Output of a DFT surrogate for materials that may not exist (not first-principles results)

Ca24La2Co6Ge21Pd7 (space group P21/m), (011) surface by an ML model of the study of adsorption in HSE06 (starting from r²SCAN's structures) => adsorption energy of CO by HSE06 -1.7 eV